Surrogate-model predictions:

We ran ML-r2SCAN on MgN in C2/m and found that its net magnetic moment is 0.000 μB/atom.

When orthorhombic CsHf2CCl3 in Immm, #71 is calculated with ML-r2SCAN, the net magnetic moment is 0.000 μB/atom.

When Ba13La4In3Ga2 in P-1 is calculated with ML-r2SCAN, the net magnetic moment is 0.014 μB/atom.

When cubic Mg16PtS15 in Im-3m, #229 is calculated with ML-r2SCAN, the net magnetic moment is 0.000 μB/atom.